Estimates for ideal, clean interfaces

cubic rhodium(110)/cubic ScNi2(110) junction by ML-predicted r2SCAN+rVV10 => interfacial work of separation 5.32 J m-2
cubic aluminum(100)/hexagonal nickel nitride (0001) junction by ML-predicted r2SCAN+rVV10 => interfacial work of separation 4.16 J m-2
tetragonal cadmium tin arsenide (110)/cubic calcium oxide (100) junction by ML-predicted r2SCAN+rVV10 => interfacial work of separation 0.44 J m-2
hexagonal beryllium(0001)/hexagonal ytterbium disilicide (11-20) junction by ML-predicted r2SCAN+rVV10 => interfacial work of separation 1.74 J m-2